Surrogate-model predictions

Task: estimate the estimated HSE06 result for a complex of silicon substituting for hafnium and an extra, interstitial nickel atom in monoclinic HfO2 in P21/c (remark: shallow levels aren't counted).
Answer: (+2/+1) level measured from the valence band maximum 2.28 eV

Q: What does ML-predicted HSE06 give for a complex of chlorine at a carbon site and a Li_i interstitial in 4H-SiC?
A: The binding energy (attraction positive) for Cl_C(-1) + Li_i(+1) + e⁻ → Cl_C–Li_i(-1) is 1.49 eV.

Task: estimate the estimated HSE06 result for the Sb_Hf-Y_Zr complex in Hf0.5Zr0.5O2 in hafnia's polar orthorhombic form, with Hf and Zr in alternate (001) planes.
Answer: fixed-charge binding energy for Sb_Hf(+1) + Y_Zr(-1) → Sb_Hf–Y_Zr(0) 0.25 eV

Task: estimate the ML-predicted HSE06 result for one Sn atom in place of a host Al atom and substitutional Cl on the O site side by side in α-Al2O3 (remark: shallow levels aren't counted).
Answer: location of ε(0/-2) above the valence band edge 7.75 eV

Q: What does ML-predicted HSE06 give for K on Mo's site next to interstitial H in molybdenite (MoS2) in P63/mmc?
A: The complex binding energy, K_Mo(-1) + H_i(+1) → K_Mo–H_i(0) is 1.36 eV.

Task: estimate the ML-HSE06 result for the Ba_In-H_i complex in bixbyite In2O3 (remark: shallow levels aren't counted).
Answer: transition level above valence band (+1/0) 0.52 eV

Q: What does surrogate HSE06 give for an extra H atom between lattice sites and the Sn-on-Zn substitution side by side in zinc-blende ZnSe in F-43m?
A: The charge-conserving binding energy for Sn_Zn(+2) + H_i(+1) → Sn_Zn–H_i(+3) is -0.73 eV.

Task: estimate the surrogate HSE06 result for the nearest-neighbour configuration of the Cl-on-O substitution and B on the La sublattice in hexagonal La2O3 (remark: shallow levels aren't counted).
Answer: E(-1/-2) − E_VBM 4.84 eV